Estimates from a network trained on simulations for materials that may not exist (not first-principles results)

compound	space group	method	vibrational contribution to the free energy at 600 K [meV atom⁻¹]
monoclinic Ge1 O8 P2 Sr1	P2<sub>1</sub>	ML-r2SCAN	-2
K2Na4MnTe4	P63mc	ML-r2SCAN	-226
orthorhombic calcium imide (CaNH)	Pnma	ML-r2SCAN	32
monoclinic ordered Zn<sub>2</sub>GaCuTe<sub>1.6</sub>S<sub>2.4</sub>	C2/c	ML-r²SCAN+rVV10	-160
monoclinic cobalt diarsenide (CoAs<sub>2</sub>)	P2<sub>1</sub>/c	ML-r2SCAN	-108
monoclinic Al1 Fe1 Ge4 Li2 O12	C2/c	ML-r²SCAN+U	-19
orthorhombic Cu1 Ge1 Nb1 Te3	Ccce	ML-r2SCAN	-185
hexagonal Ga8 Lu9 Na3 O27	P-62m	ML-r2SCAN	-61
orthorhombic Ca1 Cs1 Se3 Y1	Cmcm	ML-r²SCAN+rVV10	-205
tetragonal Fe3 Mn1 Se4	P4/mcc	ML-r2SCAN	-170
monoclinic S1 Sr6 Te5	C2/m	ML-r²SCAN+rVV10	-224
monoclinic Ce1 Na2 Se3	C2/m	ML-r2SCAN	-196